orthorhombic CuLaBaSe₃ (Cmcm) was studied in ML-r2SCAN+rVV10 and r2SCAN, where its frequency of the most intense IR-active phonon equals 136 cm⁻¹.